Sb2PHNF7 (P21/c, monoclinic) by ML-r²SCAN+rVV10 shifted to the HSE06 gap => photon energy at which the direct absorption coefficient reaches 10 μm⁻¹ 5.60 eV
Sc2TeSe3O8 (P1) by ML-r²SCAN shifted to the HSE06 gap => photon energy at which the direct absorption coefficient reaches 10 μm⁻¹ 4.35 eV